Estimates, from a fitted model

# ML-estimated band gap [eV]; ML-estimated Debye temperature θ_D [kelvins]
BaCdSiSe4 3.0, 193
As2GeMg 1.5, 296
Ba2Sb2Se3O2 1.7, 196
BaScCuSe3 1.6, 246
C0.05In0.95N 1.1, 388
Cs3Sb2Br5.9I3.1 2.3, 122
Mg2Ca3Cl2O4 (space group I4/mmm) 6.3, 490
Co(AgTe)3 0.46, 152
Pr3GaO6 4.7, 385
LaAl0.8B0.2S3 2.9, 305
Sr5Zn(Ga2S5)3 3.5, 283
Sn1.01In0.01Ga0.01Se0.5Te0.5 0.46, 185
SrZrCdS4 (space group Ama2) 2.5, 266
Cu6Ag3Sb2As3S15 1.3, 254
Sb0.5Bi0.5SeI 1.4, 132
Fe1.93Cu0.07O3 (space group R-3c) 2.2, 573
Mg0.26Mn0.74Te 1.9, 176
Na7Cr3SiO10 2.8, 511
ZnSe0.04S0.96 3.5, 339
SrZnGeSe4 2.5, 222
LiIn0.7Fe0.3O2 2.6, 478
InH5CI1.91Br1.09N2 2.4, 147
Se0.95S0.05 (space group P3221) 1.9, 151
Tm2HgS4 2.0, 209
CeMnO3 1.3, 429
InSb2Se4Cl (space group C2/m) 1.4, 177
WS1.79Se0.21 2.0, 263
CsIrSe2 1.3, 205
AgAl3P2Se2 2.2, 311
TlTmS1.84Te0.16 1.8, 200
Tl5As2S4Br9 2.1, 121
Mg2GdInSe5 2.1, 236